# ML estimates for real and hypothetical materials (not first-principles results)

ML-HSE06 predicts that a (010)-oriented surface of Cd23In2Te19S7 (space group Cmm2) (from the bulk band edges) has a VBM depth below vacuum of 5.79 eV.
ML-HSE06 gives the (-221) surface of Fr2MnCo2F10 (space group P1) (from the bulk band edges) a VBM depth below vacuum of 7.08 eV.
ML-HSE06 predicts that a (11-20)-oriented surface of Ni2In-type BaF2 (from the bulk band edges) has a VBM depth below vacuum of 7.86 eV.
ML-HSE06 gives a (11-23)-oriented surface of RbSbO2 (space group R-3m) (from the bulk band edges) a VBM depth below vacuum of 4.25 eV.
ML-HSE06 gives the (311) surface of PaO2 (space group C2/c) (from the bulk band edges) a VBM depth below vacuum of 3.39 eV.
ML-r2SCAN predicts that the (01-12) surface of BaAl2Bi2O7 (space group R32) (from the bulk band edges) has a VBM depth below vacuum of 6.07 eV.
ML-r²SCAN+rVV10 gives a (010)-oriented surface of copper gold tin sulfide (Cu2Au2SnS4) (space group Fddd) (from the bulk band edges) a VBM depth below vacuum of 5.61 eV.
ML-HSE06 gives a (110)-oriented surface of magnesium aluminum zirconium oxide (Mg2Al4Zr5O18) (space group Cccm) (from the bulk band edges) a VBM depth below vacuum of 7.80 eV.
ML-r2SCAN gives a (101)-oriented surface of strontium gallium arsenide (Sr3Ga2As4) (space group C2/c) (from the bulk band edges) a VBM depth below vacuum of 3.60 eV.
ML-HSE06 predicts that a (010)-oriented surface of Ba3(AsO4)2 (space group P21/c) (from the bulk band edges) has a VBM depth below vacuum of 7.27 eV.
ML-HSE06 gives the (100) surface of Cs2Hf2Zn3Re6O29 (space group P222) (from the bulk band edges) a VBM depth below vacuum of 8.56 eV.
ML-r²SCAN+rVV10 predicts that a (001)-oriented surface of ordered AlSb0.5P0.5 (space group I-42d) (from the bulk band edges) has a VBM depth below vacuum of 5.68 eV.